## Fe3Ir7O13Cl (space group P-6c2)
ML-r2SCAN+U results
hole mass: 4.9 m_e

## Ti2RuAg2 (space group I4/mmm), (111) surface
ML-r2SCAN results
adsorption energy of S by r2SCAN: -3.00 eV

## KNaBeBr4 (space group P21/m), (101) surface
ML-r2SCAN+rVV10 results
surface energy: 0.22 J/m²

## β-Al0.75In0.5Ga0.75O3/β-Al1.5In0.25Ga0.25O3, coherently strained to (−201)-oriented β-Al0.75Ga1.25O3
an ML model of a dielectric-dependent hybrid with spin–orbit coupling results
remark: this method failed a lab check
electron barrier from the first layer into the second: 0.87 eV